However they are worded, all statements below give machine-learned estimates of the named method's results, not calculations or measurements. Some random noise has been added.

Question: For the magnesium-on-Si substitution at the interface of RhGa on silicon(111) (remark: an idealized interface), what is the interface segregation energy in ML-predicted r2SCAN? Answer: -3.4 eV.
In ML-predicted r2SCAN, the film-substrate work of separation (including relaxation, with the impurity remaining on the surface where it is more stable) associated with the zinc(0001)/rutile-structured titanium dioxide (110) interface after the addition of nitrogen at a dose of 9.1e14 cm^-2 (remark: not checked against measurements) is 0.03 J m-2.
Going by ML-predicted HSE06, the overall binding energy for a vacant site bordered by three Bi and one N in substitutional positions in diamond-cubic germanium (Fd-3m, No. 227) (remark: all defects neutral) should be 6.2 eV.
With the ML-predicted HSE06 functional, the sequential binding energy (energy with which the preformed neutral cluster holds one further neutral interstitial) for interstitial nickel added to a monovacancy with one In substituted in its first shell in diamond cubic Si (Fd3̄m, no. 227) works out to 2.6 eV.
The association energy (isolated defects minus complex) for neutral defects that ML-predicted HSE06 assigns to a tungsten–zinc defect pair (W_Ge–Zn_Ge) in diamond-cubic germanium is -0.50 eV.
The short answer is that the ML-predicted HSE06 binding energy of the complex (> 0 is attractive) for neutral defects for Cu on B's site next to interstitial S in BN (F-43m) is 2.74 eV.
Checked the ML-predicted r2SCAN best-site segregation energy (interface minus semiconductor interior) for the molybdenum interstitial located at the SiGe(110)/Pt3Si boundary (remark: an idealized interface) and got -1.88 eV.
Here the energy of segregation (dopant at the optimal interface site minus dopant in the semiconductor) for the V3Sn/silicon(111) interface with an extra manganese atom between lattice sites (remark: an idealized interface) is given by ML-predicted r2SCAN as -2.05 eV.
Density functional theory with ML-predicted r2SCAN puts the interfacial dopant segregation energy for one zirconium atom in an interstitial position in the interfacial region of AuZn/germanium(100) (remark: an idealized interface) at -2.3 eV.
